Estimated by a model fitted to DFT

With ML-estimated r2SCAN+rVV10, we obtain for body-centered cubic W(111)/CaO2(001) (remark: this method failed a lab check: work of separation) an ideal work of separation of 6.7 J/m^2.